formula; symmetry; functional; largest sphere-integrated spin magnetic moment [μ_B]
HfCuRh6; P4/mmm; ML-DFT (r2SCAN); 0.39